Estimated by a model fitted to DFT

YOF (space group R-3m), vacancy-assisted Ti on Y sites (with V_Y) [-2], rhombohedral | estimated HSE06 | migration energy: 3.1 eV
cubic BN, Ti on B's site next to interstitial H | surrogate HSE06 (remark: shallow levels aren't counted) | transition level above valence band (+1/0): 2.74 eV